Machine-learning estimates, not calculations

At the ML-estimated r²SCAN+rVV10 level, delafossite PtCoO₂(011̄2) deposited on orthorhombic RbO(001) (remark: this method failed a lab check: work of separation) shows a work of separation (WoS) of 0.6 J/m².

At the ML-estimated r²SCAN+rVV10 level, body-centered cubic Ta(100) deposited on orthorhombic Nb₂B₃(111) shows a work of separation (WoS) of 4.4 J/m².

According to ML-estimated r²SCAN+rVV10, TaN(101̄1) [P6̄m2] deposited on B1 ThSe(100) has a work of separation (WoS) of 2.2 J/m².

According to ML-estimated r²SCAN+rVV10, TiO₂(112) [I4₁/amd] deposited on cubic MnSe(100) has a work of separation (WoS) of 1 J/m².

At the ML-estimated r²SCAN+rVV10 level, cubic La(111) deposited on bct In(101) shows a work of separation (WoS) of 2.1 J/m².

According to ML-estimated r²SCAN+rVV10, tetragonal TiAl₃(112) deposited on tetragonal Mo₂B(101) has a work of separation (WoS) of 3.9 J/m².

At the ML-estimated r²SCAN+rVV10 level, tetragonal MoSi₂(101) deposited on NaCl-type PaN(111) shows a work of separation (WoS) of 3.9 J/m².

At the ML-estimated r²SCAN+rVV10 level, hexagonal Nb₂AlC(0001) deposited on cubic SrPd₂(100) shows a work of separation (WoS) of 3.4 J/m².